Compound & Method & Remark & Result \\
\hline
junction between GaAs1−xPx (x = 0.9375) and In0.4375Ga0.5625As0.4375P0.5625 on Al0.5625Ga0.4375As(001) & ML-HSE06 + SOC & this method failed a lab check & Ev(GaAs0.0625P0.9375) - Ev(In0.4375Ga0.5625As0.4375P0.5625) -0.07 eV \\
In0.25Al0.1875Ga0.5625As/Hg0.0625Mg0.9375S on GaAs(001) & ML-HSE06 + SOC & this method failed a lab check & Ev(In0.25Al0.1875Ga0.5625As) - Ev(Hg0.0625Mg0.9375S) 2.26 eV \\
junction between Zn0.5Mg0.5S0.625Se0.375 and InxAl1−xAs (x = 0.3125) on InP(110) & ML-HSE06 + SOC & this method failed a lab check & Ev(Zn0.5Mg0.5S0.625Se0.375) - Ev(In0.3125Al0.6875As) -1.29 eV \\
junction between In0.375Al0.5Ga0.125Sb and In0.375Ga0.625As0.4375Sb0.5625 on Al0.5625Ga0.4375Sb(001) & ML-HSE06 + SOC & this method failed a lab check & Ev(In0.375Al0.5Ga0.125Sb) - Ev(In0.375Ga0.625As0.4375Sb0.5625) 0.05 eV \\
junction between Si and Si1−xGex (x = 0.65625) on Si0.375Ge0.625(001) & ML-HSE06 + SOC & this method failed a lab check & Ev(Si) - Ev(Si0.34375Ge0.65625) -0.36 eV \\
Si0.6875Ge0.21875Sn0.09375/Si on Si0.25Ge0.75(001) & ML-HSE06 + SOC & this method failed a lab check & Ev(Si0.6875Ge0.21875Sn0.09375) - Ev(Si) 0.20 eV \\
junction between Al0.4375Ga0.5625As0.9375Sb0.0625 and In0.25Al0.75As0.1875P0.8125 on In0.125Al0.875As(001) & ML-HSE06 + SOC & this method failed a lab check & Ev(Al0.4375Ga0.5625As0.9375Sb0.0625) - Ev(In0.25Al0.75As0.1875P0.8125) 0.55 eV \\
In0.5Al0.375Ga0.125As/Cd0.375Mg0.625S0.125Se0.875 on Cd0.375Mg0.625S0.125Se0.6875Te0.1875(001) & ML-HSE06 + SOC & this method failed a lab check & Ev(In0.5Al0.375Ga0.125As) - Ev(Cd0.375Mg0.625S0.125Se0.875) 1.28 eV \\
junction between MgS0.75Se0.125Te0.125 and Si1−xGex (x = 0.65625) on Zn0.625Cd0.375Se(001) & ML-HSE06 + SOC & this method failed a lab check & Ev(MgS0.75Se0.125Te0.125) - Ev(Si0.34375Ge0.65625) -1.96 eV \\
junction between GaAs1−xSbx (x = 0.875) and Si1−xGex (x = 0.71875) on InP(001) & ML-HSE06 + SOC & this method failed a lab check & Ev(GaAs0.125Sb0.875) - Ev(Si0.28125Ge0.71875) 0.21 eV \\
junction between GaAs1−xSbx (x = 0.75) and AlxGa1−xSb (x = 0.5) on GaAs(001) & ML-HSE06 + SOC & this method failed a lab check & Ev(GaAs0.25Sb0.75) - Ev(Al0.5Ga0.5Sb) 0.00 eV \\
junction between InxGa1−xN (x = 0.25) and In0.1875Al0.5Ga0.3125N on GaN(10−10) & ML-HSE06 + SOC & this method failed a lab check & Ev(In0.25Ga0.75N) - Ev(In0.1875Al0.5Ga0.3125N) 0.36 eV \\
junction between ZnxMg1−xSe (x = 0.375) and InP1−xSbx (x = 0.375) on GaSb(001) & ML-HSE06 + SOC & this method failed a lab check & Ev(Zn0.375Mg0.625Se) - Ev(InP0.625Sb0.375) -1.43 eV \\
junction between CdS1−xSex (x = 0.0625) and InxGa1−xAs (x = 0.4375) on GaSb(001) & ML-HSE06 + SOC & this method failed a lab check & Ev(CdS0.9375Se0.0625) - Ev(In0.4375Ga0.5625As) -1.27 eV \\
junction between In0.1875Ga0.8125As0.25Sb0.75 and Cd0.5625Mg0.4375S0.9375Te0.0625 on InP(001) & ML-HSE06 + SOC & this method failed a lab check & Ev(In0.1875Ga0.8125As0.25Sb0.75) - Ev(Cd0.5625Mg0.4375S0.9375Te0.0625) 2.05 eV \\
junction between In0.5Al0.5As0.625Sb0.375 and In0.0625Al0.9375As0.25Sb0.75 on GaSb(110) & ML-HSE06 + SOC & this method failed a lab check & Ev(In0.5Al0.5As0.625Sb0.375) - Ev(In0.0625Al0.9375As0.25Sb0.75) -0.04 eV \\